Properties predicted by machine learning for materials that may not exist (not simulated directly)

compound  space group  system  method  remark  result
glassy La0.16Se0.84  -  -  ML-r2SCAN  a learned potential made the glass  static dielectric constant 14.5
V3Sb contact to AlGaN2 (10-10)  -  -  ML-r2SCAN with HSE06 band edges  this method failed a lab check  electron barrier 1.57 eV
monolayer SnO contacted by Pd (100)  -  -  ML-r2SCAN+rVV10 with HSE06 band edges  this method failed a lab check  electron barrier 2.08 eV
zirconium  P63/mmc, #194  Ru in dilute solid solution  ML-r2SCAN  -  heat of solution from its element 0.43 eV
Na2La2PuS6  C2/m  -  ML-r2SCAN+rVV10  -  mean electron mass 15.2 electron masses
tetragonal Ca4Sb2O (001) grown on tetragonal BaHI (001)  -  -  ML-r2SCAN+rVV10  this method failed a lab check  work of separation 0.37 J/m²
rhenium  P63/mmc, #194  W in dilute solid solution  ML-r2SCAN  -  heat of solution from its element -0.17 eV
CuGa2 contact to 4H-SiC (0001)  -  -  ML-r2SCAN with HSE06 band edges  this method failed a lab check  electron barrier 1.47 eV
amorphous Si74Zr26 oxide  -  -  ML-r2SCAN+rVV10  a learned potential made the glass  formation energy -3.12 eV/atom
amorphous Sm2O3 on GaAs  -  -  ML-r2SCAN with hybrid band edges  a learned potential made the glass; this method failed a lab check; 4f levels left out  electron barrier 1.56 eV
La(111) on BN(0001) (layered boron nitride structure)  -  -  ML-r2SCAN+rVV10  this method failed a lab check  work of separation 0.53 J/m²
Ag3In2GaTe6  C2, #5  -  ML-r2SCAN  -  hole mass 0.46 m_e